Surrogate-model predictions

crystal  method  remark  W_sep [J/m^2]
cubic PdCu3(111) with a hexagonal LaCu2(10-11) overlayer  ML-r2SCAN+rVV10  -  2.87
R-3c LaCuO3(11-20) on P63/mmc Ta2GaC(0001)  ML-r2SCAN+rVV10  -  5.55
cubic Mo3Ge(100) with a cubic ZrN(100) overlayer  ML-r2SCAN+rVV10  -  2.9
CsCl-type ErMg(111) with a hexagonal La10Si8O3(10-10) overlayer  ML-r2SCAN+rVV10  -  2.09
Fm-3m HoN(100) on Fm-3m K2PtCl6(100)  ML-r2SCAN+rVV10  -  0.38
Pm-3m SrMg(110) on R-3m Ba3Nb2O8(0001)  ML-r2SCAN+rVV10  this method failed a lab check: work of separation  0.61
cubic Sr3SnO(100) with a tetragonal Ti5Te4(100) overlayer  ML-r2SCAN+rVV10  -  0.71
tetragonal Zr2Si(001) with a tetragonal TiAlN2(001) [rock salt (100)] overlayer  ML-r2SCAN+rVV10  -  3.35
cubic Ge(111) with a P-AuBr(001) overlayer  ML-r2SCAN+rVV10  -  0.41
cubic FeCo(110) with an antifluorite Ir2P(110) overlayer  ML-r2SCAN+rVV10  -  4.51
cubic NaCl(110) with a cubic SnTe(110) overlayer  ML-r2SCAN+rVV10  -  0.26
orthorhombic Bi2GeO5(100) with an α-B6O(01-12) overlayer  ML-r2SCAN+rVV10  -  3.01
orthorhombic SrN6(001) with a cubic SrS(100) overlayer  ML-r2SCAN+rVV10  -  0.36
film of Pb(111) on WB(112) (α-MoB structure)  ML-r2SCAN+rVV10  this method has passed no lab check, and failed one on pairs that react  1.55
cubic ZnSe(111)A with a rhombohedral RbLuSe2(0001) overlayer  ML-r2SCAN+rVV10  -  0.32
trigonal AlPO4(0001) with an orthorhombic CrSBr(001) overlayer  ML-r2SCAN+rVV10  -  0.21